Estimates from a network trained on simulations for known or invented materials.

the In₀.₉₃₇₅Al₀.₀₆₂₅As₀.₈₇₅Sb₀.₁₂₅–Al₀.₅₆₂₅Ga₀.₄₃₇₅As₀.₄₃₇₅Sb₀.₅₆₂₅ heterointerface grown on InP(001) was studied in ML-HSE06 with spin–orbit coupling (remark: this method failed a lab check), where its hole barrier from the first layer into the second equals 0.06 eV.
Al0.1875Ga0.8125As0.3125P0.6875/GaAs on Al0.25Ga0.75P(001) was studied in ML-HSE06 with spin–orbit coupling (remark: this method failed a lab check), where its hole barrier from the first layer into the second equals -0.57 eV.
the Al₀.₈₁₂₅Ga₀.₁₈₇₅As₀.₈₇₅P₀.₁₂₅–Al₀.₆₂₅Ga₀.₃₇₅As₀.₈₁₂₅P₀.₁₈₇₅ heterointerface grown on GaAs(001) was studied in ML-HSE06 with spin–orbit coupling (remark: this method failed a lab check), where its hole barrier from the first layer into the second equals -0.10 eV.
the ZnₓMg₁₋ₓS (x = 0.25)–ZnS₁₋ₓTeₓ (x = 0.3125) heterointerface grown on Si(001) was studied in ML-HSE06 with spin–orbit coupling (remark: this method failed a lab check), where its hole barrier from the first layer into the second equals -1.80 eV.
the ZnₓCd₁₋ₓSe (x = 0.5)–In₀.₃₁₂₅Al₀.₆₈₇₅As₀.₈₁₂₅Sb₀.₁₈₇₅ heterointerface grown on In₀.₂₅Ga₀.₇₅As(001) was studied in ML-HSE06 with spin–orbit coupling (remark: this method failed a lab check), where its hole barrier from the first layer into the second equals -0.88 eV.
Within ML-HSE06 with spin–orbit coupling, InAs0.875Sb0.125/In0.125Al0.875Sb on CdSe(001) (remark: this method failed a lab check) is found to have a hole barrier from the first layer into the second of -0.18 eV.
Zn0.5Mg0.5S0.5Se0.5/In0.4375Al0.5625As0.875Sb0.125 on GaAs(001) was studied in ML-HSE06 with spin–orbit coupling (remark: this method failed a lab check), where its hole barrier from the first layer into the second equals -1.79 eV.
Within ML-HSE06 with spin–orbit coupling, Al0.5625Ga0.4375Sb/In0.8125Ga0.1875As on GaSb(001) (remark: this method failed a lab check) is found to have a hole barrier from the first layer into the second of 0.29 eV.
the In₀.₁₂₅Ga₀.₈₇₅As₀.₇₅P₀.₂₅–In₀.₃₇₅Al₀.₀₆₂₅Ga₀.₅₆₂₅As₀.₁₂₅P₀.₈₇₅ heterointerface grown on GaAs(110) was studied in ML-HSE06 with spin–orbit coupling (remark: this method failed a lab check), where its hole barrier from the first layer into the second equals 0.34 eV.
Within ML-HSE06 with spin–orbit coupling, the Hg₀.₂₅Cd₀.₅Mg₀.₂₅S₀.₅Se₀.₃₇₅Te₀.₁₂₅–HgₓCd₁₋ₓS (x = 0.6875) heterointerface grown on InP(110) (remark: this method failed a lab check) is found to have a hole barrier from the first layer into the second of 0.06 eV.
the AlₓGa₁₋ₓAs (x = 0.25)–AlAs₁₋ₓPₓ (x = 0.1875) heterointerface grown on InAs(001) was studied in ML-HSE06 with spin–orbit coupling (remark: this method failed a lab check), where its hole barrier from the first layer into the second equals 0.43 eV.
Within ML-HSE06 with spin–orbit coupling, CdS/In0.4375Ga0.5625As0.125P0.875 on Ge(110) (remark: this method failed a lab check) is found to have a hole barrier from the first layer into the second of -0.92 eV.